Estimates for ideal, clean interfaces

ML-predicted r²SCAN+rVV10 gives the Zr₅Ge₃(0001)/Ir(111) interface a work of interfacial separation of 4.35 J/m^2.
ML-predicted r²SCAN+rVV10 gives Fd-3m ZrMo2(110) on Fm-3m ScB12(100) a work of interfacial separation of 5.11 J/m^2.
ML-predicted r²SCAN+rVV10 predicts that I41md TaAs(103) on P4/mmm TiAl(001) has a work of interfacial separation of 4.09 J/m^2.
ML-predicted r²SCAN+rVV10 predicts that Fm-3m Au(110) on Pmmn RuB2(100) has a work of interfacial separation of 2.98 J/m^2.
ML-predicted r²SCAN+rVV10 predicts that the SrTiO₃(100)/BaCu₂O₂(001) interface has a work of interfacial separation of 2.58 J/m^2.
ML-predicted r²SCAN+rVV10 gives the VIr₃(110)/SrBi₂Ta₂O₉(100) interface (remark: this method failed a lab check: work of separation) a work of interfacial separation of 2.74 J/m^2.
ML-predicted r²SCAN+rVV10 predicts that the Cu(100)/ZnF₂(110) interface (remark: this method failed a lab check: work of separation) has a work of interfacial separation of 0.79 J/m^2.
ML-predicted r²SCAN+rVV10 predicts that V(110) on a scheelite-structured CaMoO₄(001) substrate (remark: this method failed a lab check: a work of adhesion's change between two substrates) has a work of separation (WoS) of 2.57 J/m^2.
ML-predicted r²SCAN+rVV10 predicts that P42/mnm IrO2(100) on Fm-3m PbTe(111) (remark: this method failed a lab check: work of separation) has a work of interfacial separation of 1.22 J/m^2.
ML-predicted r²SCAN+rVV10 gives the Pt(100)/Zr₅Al₃C(101̄0) interface a work of interfacial separation of 5.94 J/m^2.
ML-predicted r²SCAN+rVV10 gives the Ir(110)/Hf₅Te₄(100) interface a work of interfacial separation of 3.91 J/m^2.
ML-predicted r²SCAN+rVV10 predicts that the Pm(0001)/Hf(0001) interface has a work of interfacial separation of 2.79 J/m^2.
ML-predicted r²SCAN+rVV10 predicts that P63/mmc Ti2GaN(0001) on Fd-3m Ti2C(111) has a work of interfacial separation of 5.57 J/m^2.
ML-predicted r²SCAN+rVV10 predicts that the polar orthorhombic ZrO₂(110)/RbSmO₂(101̄4) interface has a work of interfacial separation of 1.66 J/m^2.
ML-predicted r²SCAN+rVV10 gives P6322 Ni3N(0001) on Fm-3m Au(111) a work of interfacial separation of 3.28 J/m^2.
ML-predicted r²SCAN+rVV10 predicts that Fdd2 Y3Ge5(010) on Fm-3m CaS(100) (remark: this method failed a lab check: work of separation) has a work of interfacial separation of 0.58 J/m^2.
ML-predicted r²SCAN+rVV10 gives Pm-3m BaZrO3(110) on R-3 Ba2BiSbO6(11-20) a work of interfacial separation of 2.41 J/m^2.
ML-predicted r²SCAN+rVV10 gives the Pt(110)/BiTaO₄(010) interface (remark: this method failed a lab check: work of separation) a work of interfacial separation of 1.19 J/m^2.
ML-predicted r²SCAN+rVV10 predicts that the V(110)/TaSb₂(201̄) interface has a work of interfacial separation of 3.06 J/m^2.
ML-predicted r²SCAN+rVV10 gives P63mc Ru7B3(0001) on P6/mmm Li3N(11-20) (remark: this method failed a lab check: work of separation) a work of interfacial separation of 3.35 J/m^2.
ML-predicted r²SCAN+rVV10 gives Na(110) on a monoclinic tungsten trioxide-structured WO₃(001) substrate (remark: this method failed a lab check: a work of adhesion's change between two substrates) a work of separation (WoS) of 1.83 J/m^2.
ML-predicted r²SCAN+rVV10 predicts that the Nb₃Se₄(101̄0)/Ca₂SnO₄(101) interface (remark: this method failed a lab check: work of separation) has a work of interfacial separation of 1.59 J/m^2.
ML-predicted r²SCAN+rVV10 gives the Ti₂AlN(0001)/GaAs(111)B interface (remark: this method failed a lab check: work of separation) a work of interfacial separation of 3.69 J/m^2.
ML-predicted r²SCAN+rVV10 predicts that the Ag₃PS₄(010)/Bi₂Te₂Se(0001) interface has a work of interfacial separation of 0.28 J/m^2.
ML-predicted r²SCAN+rVV10 gives the Au(100)/Ag₂BaSnSe₄(001) interface (remark: this method failed a lab check: work of separation) a work of interfacial separation of 0.91 J/m^2.
ML-predicted r²SCAN+rVV10 predicts that the Pt₂Si(100)/BaZnF₄(010) interface (remark: this method failed a lab check: work of separation) has a work of interfacial separation of 0.47 J/m^2.
ML-predicted r²SCAN+rVV10 predicts that the Mo₂N(001)/BaZrO₃(100) interface (remark: this method failed a lab check: work of separation) has a work of interfacial separation of 2.84 J/m^2.
ML-predicted r²SCAN+rVV10 gives Fm-3m InTe(110) on Cmcm ZrSi(010) a work of interfacial separation of 0.99 J/m^2.
ML-predicted r²SCAN+rVV10 predicts that the ZnWO₄(110)/K₃P(101̄0) interface has a work of interfacial separation of 0.9 J/m^2.
ML-predicted r²SCAN+rVV10 predicts that Pnma LaInO3(100) on P63/m PrBr3(10-10) has a work of interfacial separation of 0.54 J/m^2.
ML-predicted r²SCAN+rVV10 predicts that the Ba₂HfS₄(001)/Ga₂AsP(001) [zincblende (100)] interface has a work of interfacial separation of 0.61 J/m^2.
ML-predicted r²SCAN+rVV10 predicts that Pmmn TaNi3(010) on Fm-3m Na2Te(110) (remark: this method failed a lab check: work of separation) has a work of interfacial separation of 1.4 J/m^2.